Machine-learning estimates, not calculations

1. C [Fd-3m], As migration by the interstitial mechanism, diamond-cubic, charge +3: estimated r²SCAN migration barrier 4.14 eV
2. zinc selenide, W hopping between interstitial positions, charge state +4: ML-r²SCAN migration barrier 1.37 eV
3. tetragonal strontium titanate, Re hopping between interstitial positions, charge state +3: ML-predicted r²SCAN migration barrier 1.99 eV
4. BeO [P63mc], Ga migration by the interstitial mechanism, wurtzite, charge +1: surrogate HSE migration barrier 0.95 eV